Values estimated by a neural network for possibly hypothetical materials.

Task: estimate the ML-r2SCAN result for AuMn2Ni3 [P4/mmm].
Answer: spectral extent of optical hyperbolicity 0.00 eV